## Mg2CoIn5 [Cmcm], (001) surface
ML-RPBE results
E_ad of H using RPBE: 0.3 eV

## CsIr2S4 [Pm], (110) surface
ML-RPBE results
ΔE_ads(CO) at the RPBE level: -1.5 eV

## WNi3Si2 [C2/m], (11-3) surface
ML-r2SCAN results
r2SCAN-calculated sulfur adsorption energy ΔE_S: -2.4 eV

## Ti3Ni4Zn (11-20) surface [R-3m, #166]
ML-r2SCAN results
r2SCAN-calculated oxygen adsorption energy ΔE_O: -2.6 eV

## B6C (31-2) surface [C2/m, #12]
ML-r2SCAN results
r2SCAN-calculated hydrogen adsorption energy ΔE_H: -1.1 eV

## BiCo2O6 (11-22) surface [P-31m, #162]
ML-r2SCAN results
adsorption energy of CH3 calculated with the r²SCAN functional: -0.8 eV

## MgMoAl (001) surface [Amm2, #38]
ML-RPBE results
ΔE_ads(CO) at the RPBE level: -1.2 eV

## InPtAl (010) surface [Imma, #74]
an ML model of the study of adsorption in HSE06 (starting from r2SCAN's structures) results
adsorption energy E_ads of O at the HSE06 level: -0.5 eV

## Sr4IrGa3 (111) surface [Pmm2, #25]
an ML model of the study of adsorption in HSE06 (starting from r2SCAN's structures) results
adsorption energy E_ads of F at the HSE06 level: -2.6 eV

## HgNbO3 (100) surface [P21/m, #11]
an ML model of the study of adsorption in HSE06+D4 (starting from r2SCAN's structures) results
nitrogen adsorption energy E_ads at the HSE06-D4 level: 2.8 eV

## Pu4Ge3 (110) surface [I-43d, #220]
ML-RPBE results
E_ad of N using RPBE: -1.4 eV

## Ra2FeIr5Pt4 [Cmmm], (101) surface
ML-r2SCAN results
r2SCAN-calculated sulfur adsorption energy ΔE_S: -2.7 eV